Values estimated by a neural network for known or invented materials (not calculations):

cubic HgMg$_{3}$S$_{4}$ (P-43m, no. 215), Co$_{Mg}$ by ML-r²SCAN with HSE06 band edges (remark: further charges may be stable) => transition level above valence band (0/-1) 3.11 eV
Ga2Se3 (P61), (11-29) surface, from the bulk band edges by ML-r²SCAN => ionization energy 5.86 eV
Pnma LaFeO3(100) on Pnma SrCaGe(001) by ML-r²SCAN+rVV10 with HSE06 band edges => valence offset (film less substrate) -2.70 eV
TiAl(101) on LiF(001) (rock salt structure) by ML-r²SCAN+rVV10 (remark: this method failed a lab check) => work of separation 0.32 J/m²
orthorhombic Ba$_{8}$AgGe$_{16}$Ir$_{8}$Pd$_{7}$ (Cmmm, no. 65) by ML-r²SCAN => plasma frequency 2.86 eV
Ru3Al on amorphous ZrO2 by ML-r²SCAN (remark: a learned potential made the glass) => unrelaxed work of separation 2.34 J/m²
orthorhombic SrSc$_{2}$S$_{4}$ (Cmcm, no. 63) by ML-r²SCAN (remark: without LO-TO splitting) => highest zone-center phonon 377 cm⁻¹
amorphous aluminum hafnium oxynitride (Hf/(Al+Hf) = 0.27, N/(N+O) = 0.63) by ML-r²SCAN+rVV10 (remark: a learned potential made the glass) => formation energy -2.11 eV/atom